Surrogate-model predictions

ML-estimated r2SCAN+rVV10 run on hexagonal tantalum disilicide (0001) on cubic indium phosphide (111)B (remark: this method failed a lab check: work of separation) finished: work of separation = 2.02 J/m²
ML-estimated r2SCAN+rVV10 run on hexagonal magnesium(10-10) on orthorhombic Ru2Si(100) finished: work of separation = 3.39 J/m²
ML-estimated r2SCAN+rVV10 run on cubic calcium(100) on cubic titanium nitride (100) finished: work of separation = 0.95 J/m²
ML-estimated r2SCAN+rVV10 run on Pm-3m RuAl(110) on Pbcn V2C(010) finished: work of separation = 4.51 J/m²
ML-estimated r2SCAN+rVV10 run on tetragonal hafnium dihydride (101) on orthorhombic calcium orthostannate (010) (remark: this method failed a lab check: work of separation) finished: work of separation = 2.81 J/m²
ML-estimated r2SCAN+rVV10 run on P6/mmm LaCu2(10-11) on P-3m1 SrZn2As2(0001) (remark: this method failed a lab check: work of separation) finished: work of separation = 1.72 J/m²
ML-estimated r2SCAN+rVV10 run on tetragonal yttrium disilicide (001) on cubic cobalt aluminate (100) (remark: this method failed a lab check: work of separation) finished: work of separation = 1.96 J/m²
ML-estimated r2SCAN+rVV10 run on orthorhombic V6Si5(010) on tetragonal molybdenum dioxide (001) finished: work of separation = 2.87 J/m²